Output of a DFT surrogate for real and hypothetical materials

crystal  space group  method  below-gap reflectance
MgZn3S4  P-43m  ML-r2SCAN  0.144
ErMoSe₄Br  No. 4  ML-HSE06  0.206
Cs2SeS4  Pnma  ML-r2SCAN  0.109
YAgSe₂  No. 156  ML-HSE06  0.192
Ca₄Sc₆O₁₂Te  No. 217  ML-HSE06  0.106
Zn3P6O6N8  P-3  ML-r2SCAN  0.096
HgSb₂  No. 14  ML-r2SCAN and r2SCAN+rVV10  0.407
Bi4OSe5  Pnnm  ML-r2SCAN and r2SCAN+rVV10  0.333